Properties predicted by machine learning.

Task: estimate the ML-r²SCAN with HSE06 band edges result for Se_Al in Cs₃Al₁₀CdAs₇Se₇ (P2₁, monoclinic) (remark: further charges may be stable).
Answer: (+1/0) CTL above the VBM 0.74 eV

Task: estimate the ML-r²SCAN+rVV10 with HSE06 band edges result for a MgTe₂O₅(110)/BaO₂H₂(001) heterostructure.
Answer: VBM of MgTe₂O₅ relative to BaO₂H₂ 1.38 eV

Task: estimate the ML-r²SCAN with hybrid band edges result for a-Al₀.₉Y₀.₁O₁.₅ on InAlAs₂ (remark: a learned potential made the glass; this method failed a lab check).
Answer: conduction-edge offset (Al₀.₉Y₀.₁O₁.₅ relative to InAlAs₂) 1.88 eV

Q: What does ML-HSE06+SOC give for the GaSb/GaAs₁₋ₓSbₓ (x = 0.6875) heterojunction (substrate: AlAs₀.₃₇₅Sb₀.₆₂₅(001)) (remark: this method failed a lab check)?
A: The CBM of GaAs₀.₃₁₂₅Sb₀.₆₈₇₅ relative to GaSb is -0.35 eV.